Estimates for ideal, clean interfaces

| crystal | theory | remark | result |
|---|---|---|---|
| Fm-3m Pd (110) covered by I4/mmm Pt2Si (101) | surrogate r2SCAN+rVV10 | - | work per unit area to separate the interface into two free surfaces 3.32 J m⁻² |
| Fm-3m Pd(110) on P4/mmm FeNi(101) | surrogate r2SCAN+rVV10 | - | work per unit area to separate the interface into two free surfaces 3.85 J m⁻² |
| Pm-3n V3Sb (110) covered by Pnma Ni2Si (100) | surrogate r2SCAN+rVV10 | - | work per unit area to separate the interface into two free surfaces 5.18 J m⁻² |
| I4/mmm Mn3Ga (001) covered by Pnnm CrB4 (101) | surrogate r2SCAN+rVV10 | - | work per unit area to separate the interface into two free surfaces 4.13 J m⁻² |
| Pm-3m K3AuO (110) covered by P4/mmm MnIr (110) | surrogate r2SCAN+rVV10 | this method failed a lab check: work of separation | work per unit area to separate the interface into two free surfaces 0.63 J m⁻² |
| Pnma Ca3AsN (100) covered by Pm-3m LaAlO3 (110) | surrogate r2SCAN+rVV10 | - | work per unit area to separate the interface into two free surfaces 1.11 J m⁻² |
| Pmn21 Cu2CdSiS4 (010) covered by P-3m1 ZrS2 (0001) | surrogate r2SCAN+rVV10 | - | work per unit area to separate the interface into two free surfaces 0.33 J m⁻² |
| P21/c Co2Al9(101) on P63/mmc Tm(0001) | surrogate r2SCAN+rVV10 | - | work per unit area to separate the interface into two free surfaces 3.18 J m⁻² |
| Fmmm Rb2P3 (111) covered by Pmmm KAuO2 (010) | surrogate r2SCAN+rVV10 | - | work per unit area to separate the interface into two free surfaces 0.31 J m⁻² |
| P4/nmm HfSiS(001) on Pnnm FeP2(101) | surrogate r2SCAN+rVV10 | this method failed a lab check: work of separation | work per unit area to separate the interface into two free surfaces 0.89 J m⁻² |
| I-42d CuInSe2(110) on P-6m2 InSe(0001) | surrogate r2SCAN+rVV10 | - | work per unit area to separate the interface into two free surfaces 0.18 J m⁻² |
| P-6m2 WC (10-10) covered by Fd-3m NdMg2 (100) | surrogate r2SCAN+rVV10 | - | work per unit area to separate the interface into two free surfaces 3.32 J m⁻² |
| Fm-3m Pt (110) covered by Cmcm Y3Ge4 (001) | surrogate r2SCAN+rVV10 | - | work per unit area to separate the interface into two free surfaces 4.7 J m⁻² |
| P-3m1 Ag2F(01-11) on Pm-3m ZrIr3(100) | surrogate r2SCAN+rVV10 | - | work per unit area to separate the interface into two free surfaces 3.06 J m⁻² |
| P6/mmm YSi2 (10-10) covered by Pm-3m RuAl (100) | surrogate r2SCAN+rVV10 | - | work per unit area to separate the interface into two free surfaces 5.45 J m⁻² |
| R-3m HgIn (11-20) covered by Cmcm TaB (111) | surrogate r2SCAN+rVV10 | - | work per unit area to separate the interface into two free surfaces 2.15 J m⁻² |
| Pm-3m PrHg (100) covered by I4/mmm SrGa4 (103) | surrogate r2SCAN+rVV10 | - | work per unit area to separate the interface into two free surfaces 1.97 J m⁻² |
| F-43m NiMnSb(111) on I4/mcm Nb5Si3(100) | surrogate r2SCAN+rVV10 | - | work per unit area to separate the interface into two free surfaces 3.48 J m⁻² |
| F-43m GaP(111)B on R-3m KYS2(0001) | surrogate r2SCAN+rVV10 | - | work per unit area to separate the interface into two free surfaces 0.69 J m⁻² |
| F-43m GaN(110) on Fm-3m NaCl(110) | surrogate r2SCAN+rVV10 | - | work per unit area to separate the interface into two free surfaces 0.73 J m⁻² |
| Pm-3m HoTl (111) covered by I41/amd Sn (101) | surrogate r2SCAN+rVV10 | - | work per unit area to separate the interface into two free surfaces 1.91 J m⁻² |
| P42/n Nb3Si (100) covered by Pm-3n Nb3Ge (100) | surrogate r2SCAN+rVV10 | - | work per unit area to separate the interface into two free surfaces 4.87 J m⁻² |
| Au (001) deposited on MgAl2O4 (001) | surrogate r2SCAN+rVV10 | this method failed a lab check: a work of adhesion's change between two substrates | reversible work per unit area to separate the interface into two free surfaces 0.73 J m⁻² |
| I4/mcm Ta2B(211) on I4/mmm VNi3(001) | surrogate r2SCAN+rVV10 | - | work per unit area to separate the interface into two free surfaces 5.39 J m⁻² |